Estimated by a model fitted to DFT

* α-Al₂O₃, B–Si defect pair (BAl–SiAl): surrogate DFT-HSE06 (remark: shallow levels aren't counted) (−3/−1) CTL above the VBM 7.51 eV
* monoclinic HfO₂ (P2₁/c), Sn–Fe defect pair (Sn_Hf–Feᵢ): surrogate DFT-HSE06 binding energy (energy cost of separating the pair) for neutral pair from neutral constituents 0.24 eV
* 4H-SiC, Cl–F defect pair (ClC–FC): ML-DFT-HSE06 binding energy (energy cost of separating the pair) for Cl_C′ + F_C× → (Cl_C-F_C)′ 1.81 eV
* HfZrO₄ (Pc), Li–Ti defect pair (LiHf–TiHf), ordered arrangement of the alloy atoms: estimated DFT-HSE06 (remark: shallow levels aren't counted) (0/+1) CTL above the VBM 0.68 eV